Output of a DFT surrogate (not calculations)

Crystal & Symmetry & Method & Result \\
\hline
Na2CdGaAuS6 & P21/c & ML-DFT (r2SCAN) & ε$_{inf}$ 5.41 \\
tetragonal SrZn$_{2}$O$_{3}$ & P4$_{1}$2$_{1}$2, #92 & ML-DFT (r2SCAN) & ε$_{inf}$ 3.85 \\
rhombohedral SrMn(NdO$_{3}$)$_{2}$ & R$\bar{3}$, #148 & ML-r2SCAN+U and HSE06 & ε$_{inf}$ 4.62 \\
C6H7NO2S & Pc & ML-DFT (r2SCAN) & ε$_{∞}$ (r2SCAN) 2.75 \\
triclinic Ba$_{3}$La$_{2}$O$_{6}$ & P$\bar{1}$, #2 & ML-DFT (r2SCAN) & ε$_{inf}$ 3.90 \\
orthorhombic HfSi$_{2}$GeO$_{8}$ & Cmcm, #63 & ML-DFT (r2SCAN) & ε$_{inf}$ 3.47 \\
monoclinic C$_{8}$H$_{13}$ClN$_{4}$O$_{3}$ & C2, #5 & ML-DFT (r2SCAN) & ε$_{∞}$ (r2SCAN) 2.65 \\
orthorhombic KLiThSe$_{3}$ & Cmcm, #63 & ML-DFT (r2SCAN) & ε$_{∞}$ (r2SCAN) 4.92 \\
orthorhombic ordered Ta$_{0.25}$Nb$_{1.75}$O$_{5}$ & Ccce, #68 & ML-r2SCANh & ε$_{inf}$ 4.88 \\
Sr2Ge3O8 & P-1 & ML-HSE06, on the structure from r2SCAN & ε$_{∞}$ (HSE06) 2.96 \\
Cd2SiO4 & Pnma & ML-HSEsol & ε$_{inf}$ 3.27 \\
triclinic ordered Ba$_{0.5}$Sr$_{0.5}$H$_{2}$ & P$\bar{1}$, #2 & ML-DFT (r2SCAN) & ε$_{∞}$ (r2SCAN) 3.86 \\
monoclinic Ba$_{3}$Fe$_{2}$N$_{4}$ & C2/c, #15 & ML-hybrid DFT (HSE06) & ε$_{inf}$ 7.24 \\
orthorhombic LiBe$_{2}$Sn$_{2}$I$_{9}$ & Fdd2, #43 & ML-DFT (r2SCAN) & ε$_{∞}$ (r2SCAN) 4.68 \\
trigonal NbVO$_{5}$ & P3, #143 & ML-DFT (r2SCAN) & ε$_{∞}$ (r2SCAN) 5.03 \\
orthorhombic Sr$_{3}$P$_{3}$O$_{10}$Cl & Pnma, #62 & ML-hybrid DFT (HSE06) & ε$_{inf}$ 2.57 \\
IrZnSr$_{3}$O$_{6}$ & C2/c, #15 & ML-PBEsol+U & ε$_{inf}$ 5.96 \\
orthorhombic C$_{6}$H$_{4}$CrErNO$_{6}$ & P2$_{1}$2$_{1}$2$_{1}$, #19 & ML-hybrid DFT (HSE06) & ε$_{inf}$ 2.95 \\
orthorhombic CoSnF$_{7}$ & Pnna, #52 & ML-hybrid DFT (HSE06) & ε$_{inf}$ 2.42 \\
orthorhombic Na$_{3}$Ca$_{2}$PaS$_{3}$O$_{3}$ & I2$_{1}$2$_{1}$2$_{1}$, #24 & ML-HSEsol & ε$_{inf}$ 3.83 \\
triclinic Sc$_{3}$V$_{3}$Cu$_{2}$O$_{10}$ & P1, #1 & ML-hybrid DFT (HSE06) & ε$_{inf}$ 5.23 \\
Li2Sm2InBiSe7 & P42nm & ML-DFT (r2SCAN) & ε$_{inf}$ 8.6 \\
trigonal Ba$_{4}$Hf$_{3}$O$_{10}$ & P3$_{1}$, #144 & ML-DFT (r2SCAN) & ε$_{∞}$ (r2SCAN) 4.12 \\
triclinic Hg$_{7}$H$_{5}$KO$_{5}$Se & P$\bar{1}$, #2 & ML-r2SCAN and r2SCAN+rVV10 & ε$_{inf}$ 5.54 \\
rhombohedral Ba$_{3}$Sc$_{4}$Te$_{9}$ & R$\bar{3}$, #148 & ML-DFT (r2SCAN) & ε$_{∞}$ (r2SCAN) 8.9 \\
orthorhombic RaPr$_{3}$Os$_{3}$O$_{13}$ & Cmcm, #63 & ML-hybrid DFT (HSE06) & ε$_{inf}$ 5.76 \\
triclinic Sm$_{2}$Be$_{2}$Cd$_{4}$SO$_{8}$ & P1, #1 & ML-DFT (r2SCAN) & ε$_{∞}$ (r2SCAN) 4.66 \\
trigonal Zn$_{2}$In$_{2}$Te$_{5}$ & P$\bar{3}$m1, #164 & ML-r2SCAN and r2SCAN+rVV10 & ε$_{inf}$ 9.6 \\
orthorhombic TlCoBr$_{3}$ & Pnma, #62 & ML-hybrid DFT (HSE06) & ε$_{inf}$ 4.63 \\
Ca4Ti3O10 & Pbca & ML-DFT (r2SCAN) & ε$_{∞}$ (r2SCAN) 5.12 \\
Rb2KFeF6 & Fm-3m & ML-hybrid DFT (HSE06) & ε$_{inf}$ 2.09 \\
monoclinic (H$_{3}$O)Ca(H$_{5}$O$_{2}$)C$_{5}$·2H$_{2}$O & Pc, #7 & ML-r2SCAN and r2SCAN+rVV10 & ε$_{inf}$ 2.43 \\